Estimates for ideal, clean interfaces

R-3c Ga2O3(0001) on R-3m Sb2Te3(0001) by estimated r2SCAN+rVV10 -> work of interfacial separation 0.39 J/m^2
MoC(11-20) (P-6m2)/Pt3Ge(101) (I4/mcm) by estimated r2SCAN+rVV10 -> work of interfacial separation 4.32 J/m^2
P213 PtAl(100) on Pm-3m HfRu(100) by estimated r2SCAN+rVV10 -> work of interfacial separation 4 J/m^2
Ba2ZrS4(001) (I4/mmm)/InN(0001)B (P63mc) by estimated r2SCAN+rVV10 -> work of interfacial separation 1.28 J/m^2
I4/mcm Zr2Ni(101) on Pm-3m AuZn(100) by estimated r2SCAN+rVV10 -> work of interfacial separation 3.61 J/m^2
TiAl(101) on MgF2(101) (rutile structure) by estimated r2SCAN+rVV10 (remark: this method failed a lab check: a work of adhesion's change between two substrates) -> work of separation (WoS) 0.64 J/m^2
Au(111) on B-ended ScB2(0001) (aluminium diboride structure) by estimated r2SCAN+rVV10 (remark: this method has passed no lab check, and failed one on pairs that react) -> work of separation (WoS) 2.66 J/m^2
MgO(100) (Fm-3m)/ZnAl2Te4(100) (I-4) by estimated r2SCAN+rVV10 -> work of interfacial separation 0.19 J/m^2
Ti3AlC2(0001) (P63/mmc)/Al2O3(0001) (R-3c) by estimated r2SCAN+rVV10 (remark: this method failed a lab check: work of separation) -> work of interfacial separation 2.1 J/m^2
PtGe2(110) (Pnnm)/PdAs2(110) (Pa-3) by estimated r2SCAN+rVV10 -> work of interfacial separation 1.93 J/m^2
Fm-3m ZrC(100) on I41/a CaWO4(001) by estimated r2SCAN+rVV10 (remark: this method failed a lab check: work of separation) -> work of interfacial separation 0.72 J/m^2
Nb2C(100) (Pnma)/Pt3Ge(211) (I4/mcm) by estimated r2SCAN+rVV10 -> work of interfacial separation 4.24 J/m^2
Cmcm Fe3Al2Si4(021) on P42/mnm MgF2(101) by estimated r2SCAN+rVV10 (remark: this method failed a lab check: work of separation) -> work of interfacial separation 0.63 J/m^2
HfRu(110) (Pm-3m)/BAs(100) (F-43m) by estimated r2SCAN+rVV10 (remark: this method failed a lab check: work of separation) -> work of interfacial separation 3.19 J/m^2
TaGe2(0001) (P6222)/La(0001) (P63/mmc) by estimated r2SCAN+rVV10 -> work of interfacial separation 2.78 J/m^2
Y(0001)–C-terminated Ti3AlC(111) (antiperovskite structure) interface by estimated r2SCAN+rVV10 (remark: this method has passed no lab check, and failed one on pairs that react) -> work of separation (WoS) 3.43 J/m^2
CaMoO4(001) (I41/a)/Y3TaO7(010) (C2221) by estimated r2SCAN+rVV10 -> work of interfacial separation 1.09 J/m^2
Ca(100) (Fm-3m)/Pd(100) (Fm-3m) by estimated r2SCAN+rVV10 -> work of interfacial separation 3.36 J/m^2
AlAs(111)A (F-43m)/RbLuSe2(0001) (R-3m) by estimated r2SCAN+rVV10 -> work of interfacial separation 0.32 J/m^2
CaTi2O4(021) (Cmcm)/Li2PdO2(001) (Immm) by estimated r2SCAN+rVV10 (remark: this method failed a lab check: work of separation) -> work of interfacial separation 3.89 J/m^2
GaAs(111)A (F-43m)/SrUO4(01-12) (R-3m) by estimated r2SCAN+rVV10 -> work of interfacial separation 1.33 J/m^2
Fm-3m LaS(100) on P-3m1 Mg3Sb2(0001) by estimated r2SCAN+rVV10 (remark: this method failed a lab check: work of separation) -> work of interfacial separation 1.1 J/m^2
HfS2(0001) (P-3m1)/CaMg2Sb2(0001) (P-3m1) by estimated r2SCAN+rVV10 -> work of interfacial separation 0.52 J/m^2
Fm-3m Pb(111) on Im-3m Na(111) by estimated r2SCAN+rVV10 -> work of interfacial separation 0.78 J/m^2
Ni3Sn4(001) (C2/m)/Pt2Si3(0001) (P63/mmc) by estimated r2SCAN+rVV10 -> work of interfacial separation 2.06 J/m^2
Pd(100) (Fm-3m)/KPrO2(10-14) (R-3m) by estimated r2SCAN+rVV10 (remark: this method failed a lab check: work of separation) -> work of interfacial separation 1.2 J/m^2
NbPd3(101) (I4/mmm)/Bi2Te2Se(0001) (R-3m) by estimated r2SCAN+rVV10 (remark: this method failed a lab check: work of separation) -> work of interfacial separation 1.9 J/m^2
I4/mcm W5Si3(100) on Fm-3m BaTe(100) by estimated r2SCAN+rVV10 (remark: this method failed a lab check: work of separation) -> work of interfacial separation 1.14 J/m^2
P-31m CdAs2O6(10-10) on Fm-3m LuN(100) by estimated r2SCAN+rVV10 -> work of interfacial separation 2.1 J/m^2
LaRh(001) (Cmcm)/Pd2B(101) (Pnnm) by estimated r2SCAN+rVV10 -> work of interfacial separation 3.03 J/m^2
P4/nmm SnO(001) on Pm-3m K3AuO(110) by estimated r2SCAN+rVV10 -> work of interfacial separation 0.26 J/m^2
Pm-3m NbIr3(110) on Pnma CaSnO3(100) by estimated r2SCAN+rVV10 (remark: this method failed a lab check: work of separation) -> work of interfacial separation 3.03 J/m^2